{"formula": "TaSn", "sg": "R-3m, no. 166", "xc": "ML-r2SCAN, from the Fermi surface", "mean plasma frequency [eV]": 3.46}
{"formula": "Ca2InGaO5", "sg": "Imma, no. 74", "case": "indium-site vacancy", "xc": "ML-hybrid DFT (HSE06)", "remark": "further charges may be stable", "transition level above valence band (0/-1) [eV]": 1.00}
{"formula": "MnAl6V2Cu3O18", "sg": "Cmmm, no. 65", "xc": "ML-PBEsol+U", "static dielectric constant": 17.4}
{"formula": "amorphous SiO2/HfO2 stack with a layer of samarium oxide at a cation areal density of 3.6×10¹⁴ cm⁻²", "xc": "ML-DFT (r2SCAN)", "remark": "a learned potential made the glass; this method failed a lab check; the HfO2 is largely crystalline", "threshold shift [V]": -0.492}
{"formula": "Li5Al3Zn3S10", "sg": "P-1, no. 2", "xc": "ML-DFT (r2SCAN)", "estimated band gap [eV]": 3.80}
{"formula": "LaSiP3", "sg": "P21/c, no. 14", "case": "sulfur-on-phosphorus substitution", "xc": "ML-r2SCAN with HSE06 band edges", "remark": "further charges may be stable", "transition level above valence band (+1/0) [eV]": 1.24}
{"formula": "cubic AlP(110)/orthorhombic Sc2Te3(001) junction", "xc": "ML-r2SCAN+rVV10", "remark": "this method failed a lab check", "work of separation [J/m²]": 0.88}
{"formula": "CeTh7O16", "sg": "Imm2, no. 44", "xc": "ML-hybrid DFT (HSE06)", "estimated band gap [eV]": 3.56}
{"formula": "Na2ZnPbSn4", "sg": "Cc, no. 9", "xc": "ML-DFT (r2SCAN)", "shear modulus [GPa]": 20.9}
{"formula": "Al0.4375Ga0.5625As/ZnS0.1875Se0.8125 heterojunction, coherently strained to (110)-oriented GaAs", "xc": "ML-HSE06 + SOC", "remark": "this method failed a lab check", "electron barrier from the first layer into the second [eV]": -0.40}
{"formula": "interface between PdRh and a-HfO2", "xc": "ML-DFT (r2SCAN)", "remark": "a learned potential made the glass; this method failed a lab check", "effective work function [eV]": 4.79}
{"formula": "MgCrCuC", "sg": "P-3m1, no. 164", "xc": "ML-DFT (r2SCAN)", "estimated band gap [eV]": 0.00}
{"formula": "LaBS3", "sg": "Pna21", "xc": "ML-DFT (r2SCAN)", "formation energy [eV/atom]": -1.56}
{"formula": "orthorhombic PrScO3(101)/hexagonal BN(0001) junction", "xc": "ML-r2SCAN+rVV10", "remark": "this method failed a lab check", "work of separation [J/m²]": 0.46}
{"formula": "MgSb5Bi4", "sg": "P4/mmm, no. 123", "xc": "ML-DFT (r2SCAN)", "bulk modulus [GPa]": 50.9}
{"formula": "ZnAlSi4N7", "sg": "P63mc, no. 186", "case": "(10-12) slab", "xc": "ML-DFT (r2SCAN)", "ionization potential [eV]": 5.41}